Students should remember that Fe<sub>0.1</sub>Bi<sub>2</sub>Se<sub>2.9</sub>S<sub>0.1</sub> has an ML-estimated high-frequency relative permittivity of 30.2.
Input parameters for the ytterbium platinum sulfide Yb<sub>2</sub>PtS<sub>4</sub>: ML-estimated optical dielectric constant = 8.9